monoclinic AlBBaO4 in Cm, no. 8; ML-r2SCAN+rVV10; hole effective mass: 2.6 m_e
tetragonal AgAlBeMgTe4 in I-4, no. 82; ML-HSE06, on the structure from r2SCAN+rVV10; ε∞ (HSE06): 6.6
tetragonal InN4PZn2 in I-4, no. 82, point defect v_N; ML-DD-RSH-CAM (remark: further charges may be stable); E(0/-1) - E_VBM: 3.0 eV
hexagonal iridium in P63/mmc, no. 194, single platinum impurity atom; ML-DFT (r2SCAN); ΔH_sol (elemental solute reference): 0.3 eV
Mn3NbTe4S in Fd-3m; ML-DFT-PBEsol; room-temperature resistivity: 147 micro-ohm cm
F-43m LiZnN(110) on top of F-43m CdTe(110); ML-r2SCAN+rVV10 with HSE06 band edges; band offset VBM(LiZnN) − VBM(CdTe): 0.1 eV
amorphous SiO2/HfO2 with a mixed-oxide dipole layer (50% B, 50% La); ML-DFT (r2SCAN) (remark: a learned potential made the glass; this method failed a lab check; the HfO2 is largely crystalline); ΔVth: -0.47 V
cubic LaTl3 in Pm-3m, no. 221, thallium vacancy diffusion, path: the easiest; ML-r2SCAN on a learned potential's paths; migration energy barrier: 0.4 eV
cubic Mn7O12Tl in Im-3, no. 204, oxygen vacancy diffusion, path: the easiest; ML-r2SCAN on a learned potential's paths; migration energy barrier: 0.9 eV
monoclinic Ca2FeO6Sb in P21/c, no. 14, point defect Fe_Sb; an ML model of the study of a defect (r2SCAN+rVV10, against HSE06's band edges, with one trapped carrier's self-interaction removed) (remark: further charges may be stable); ΔHf of the defect at EF = E_VBM + Eg/2 in its most favorable growth limit: 0.9 eV
bcc elemental barium, single zinc impurity atom; ML-DFT (r2SCAN); ΔH_sol (elemental solute reference): 0.4 eV
AlAs0.0625Sb0.9375–In0.625Ga0.375As0.625Sb0.375 heterointerface grown on Al0.625Ga0.375As(001); ML-HSE06 + spin-orbit coupling (remark: this method failed a lab check); band offset VBM(AlAs0.0625Sb0.9375) − VBM(In0.625Ga0.375As0.625Sb0.375): -0.1 eV